# Surrogate-model predictions for possibly hypothetical materials (not simulated directly)

[ML-HSE06 on a learned potential's paths] Sr2CoSbO6 (C2/m, #12), O vacancy hopping, ion charge: -2, path: the easiest: migration barrier = 0.78 eV
[ML-r²SCAN+rVV10 with HSE06 band edges] cubic LaAlO3(110) grown on cubic LaN(100): valence offset (film less substrate) = -3.24 eV
[ML-DD-RSH-CAM] SrCuAgGeSe4 (Pc, #7), N dopant on a Se site (remark: further charges may be stable): transition level above valence band (0/-1) = 0.65 eV
[ML-r2SCAN] F-terminated diamond(001) contacted by Zn: interface energy = -3.48 J/m²
[ML-HSE06+SOC] AlP0.5Sb0.5/In0.4375Al0.125Ga0.4375P on InAs0.5625P0.4375(001) (remark: this method failed a lab check): hole barrier from the first layer into the second = 0.14 eV
[ML-r2SCAN] Y2Zn2Cu3 (C2/m, #12): predicted band gap = 0.00 eV
[ML-r2SCAN] MgPt2Si(041) (Cmcm, #63): adsorption energy of O by r2SCAN = -0.57 eV
[ML-r²SCAN+rVV10] CuAu(101) in contact with La2O3(0001) (A-type sesquioxide structure) (remark: this method failed a lab check): work of separation = 0.91 J/m²
[ML-r2SCAN] Sr3Zn7Al2 (R-3m, #166): plasma frequency = 4.46 eV
[ML-r²SCAN+U and HSE06] LiBaNpF8 (P1, #1): static permittivity = 9.1
[ML-r2SCAN] Li4AcPuV4O17 (P41, #76): mean electron mass = 38 electron masses
[ML-r²SCAN+rVV10] C8Li12Ag2N4O6S (C2/c, #15): mean electron mass = 1.39 electron masses
[ML-r²SCAN+rVV10] Cs2SeBr6 (Fm-3m, #225): mean electron mass = 0.42 electron masses
[ML-r²SCAN with HSE06's shift] Sb71Te29 glass (at.%) (remark: a learned potential made the glass; this method failed a lab check): predicted Tauc gap = 0.27 eV
[ML-r2SCAN] MgAg2Al2 (C2/m, #12): predicted band gap = 0.00 eV
[ML-r²SCAN with HSE06's shift] (SiO2)0.876(Y2O3)0.124 glass (remark: a learned potential made the glass; this method failed a lab check): predicted Tauc gap = 6.62 eV
[ML-r²SCAN+rVV10] P4Te3I2(010) (Pnma, #62): surface energy = 0.19 J/m²
[ML-r²SCAN+rVV10 with HSE06 band edges] Er9Al2GaS18 (P21/c, #14), Er antisite on the Ga site (remark: further charges may be stable; 4f levels left out): transition level above valence band (0/-1) = 2.96 eV
[ML-r2SCAN] Zr3Cr21Co2Si3Ge3 (Cmcm, #63), neutral Si vacancy, Si-rich: defect formation energy = 3.41 eV
[ML-r2SCAN] Y2Rh3CuGe4 (P-4m2): shear modulus = 31.5 GPa
[ML-HSE06+SOC] AlP/In0.8125Al0.1875As0.25P0.75 heterostructure on InP(001) (remark: this method failed a lab check): hole barrier from the first layer into the second = -0.18 eV
[ML-HSE06] Y5Sn3As (P-6m2, #187): predicted band gap = 0.00 eV
[ML-r2SCAN] SmMoNiGe2(001) (P4/nmm, #129): surface energy = 1.60 J/m²
[ML-r2SCAN] crystalline ReC gate on a-ZrO2, interfacial oxygen 4.5 nm⁻² (remark: a learned potential made the glass): unrelaxed work of separation = 3.07 J/m²
[ML-r²SCAN+rVV10] (SiO2)0.424(CaO)0.4(B2O3)0.094(Al2O3)0.082 glass (remark: a learned potential made the glass): formation energy = -3.11 eV/atom
[ML-r²SCAN with HSE06 band edges] ZnS (P63mc, #186), Mn dopant on a Zn site (remark: further charges may be stable): transition level above valence band (0/-1) = 3.40 eV
[ML-r2SCAN] Mg5TeS4 (C2/m): shear modulus = 48.2 GPa
[ML-r2SCAN] CaY2HfO6 (R3): mean linear thermal expansion at 300 K = 6.5 ppm/K
[ML-r²SCAN+rVV10] Mg8ZrO6 (R-3, #148): shear modulus = 54 GPa
[ML-r²SCAN+rVV10] ML BiOI/ZrSiSe: unrelaxed work of separation = 0.24 J/m²
[an ML model of a dielectric-dependent hybrid+SOC] AgTaO3/PbSnO3 heterostructure on Y0.5Bi0.5Ga0.75Lu0.25O3(001) (remark: this method failed a lab check): hole barrier from the first layer into the second = 0.08 eV
[ML-r2SCAN] Ra3Mn3As2O14 (Cm, #8), neutral O vacancy, O-rich: defect formation energy = 1.18 eV